| compound | symmetry | system | functional | result |
|---|---|---|---|---|
| Y2SrSe4 | No. 62 | at T = 300 K | ML-r2SCAN+rVV10 | isotopically pure lattice thermal conductivity 2.0 W/(m K) |
| Ga2AuKO4 | No. 187 | at T = 300 K | ML-DFT-r2SCAN | isotopically pure lattice thermal conductivity 13 W/(m K) |
| RaBaTeH2 | No. 131 | at T = 300 K | ML-DFT-r2SCAN | isotopically pure lattice thermal conductivity 2.4 W/(m K) |
| NaBF4 | No. 129 | at T = 300 K | ML-r2SCAN+rVV10 | isotopically pure lattice thermal conductivity 1.6 W/(m K) |
| BaSc2TeSe2S | Cmcm | - | ML-r2SCAN+rVV10 | mean lattice thermal conductivity with one isotope of each element at 300 K by the Boltzmann equation in r2SCAN 2.9 W/(m K) |
| Cs8As2Te | Immm | at 300 K | ML-r2SCAN+rVV10 | isotopically pure lattice thermal conductivity 0.3 W/(m K) |
| Pb3MnO4 | P63/m | at 300 K | ML-r2SCAN+U | isotopically pure lattice thermal conductivity 1.7 W/(m K) |
| Ca9GeMo3O16 | No. 1 | at T = 300 K | ML-DFT-r2SCAN | isotopically pure lattice thermal conductivity 4 W/(m K) |